ML-hybrid DFT (HSE06) gives K5Nb12O32 in P2/m an estimated VBM–CBM gap of 0.00 eV.
ML-DFT (r2SCAN) gives a (010)-oriented B12ErGd2Sc3 surface in Pbam a surface energy σ of 2.33 J/m^2.
ML-r²SCAN with HSE06 band edges gives ZrCr2 on top of Si(001), with As segregated at the interface (remark: this method failed a lab check) an electron injection barrier of 0.37 eV.
ML-hybrid DFT (HSE06) gives Cu4GePbSe4S2 in I4/mmm an estimated VBM–CBM gap of 0.00 eV.